Q: What does ML-r2SCAN+rVV10 give for MgHgGeS4 in Ama2?
A: The CBM effective mass is 0.3 m0.

Q: What does ML-HSE06 hybrid DFT give for RaZr5O11 in P21/c?
A: The optical dielectric constant is 4.0.

Task: estimate the ML-r2SCAN meta-GGA result for YCoO3 in Pnma (remark: without LO-TO splitting).
Answer: highest Γ-point phonon frequency 665 cm⁻¹

Q: What does ML-r2SCAN meta-GGA give for Na2HfF6 in P42/mnm?
A: The CBM effective mass is 0.7 m0.